Machine-learning estimates for real and hypothetical materials (not simulated directly).

formula & theory & predicted second layer's gap [eV] \\
\hline
Hg$_{x}$Zn$_{1-x}$Se (x = 0.6875)–Ge heterointerface, strained to InP (001) & ML-HSE06 + SOC & 0.323 \\
Zn$_{0.4375}$Cd$_{0.5625}$Se$_{0.625}$Te$_{0.375}$–In$_{x}$Al$_{1-x}$As (x = 0.5625) heterointerface, strained to In$_{0.125}$Al$_{0.8125}$Ga$_{0.0625}$As$_{0.5}$Sb$_{0.5}$ (001) & ML-HSE06 + SOC & 1.23 \\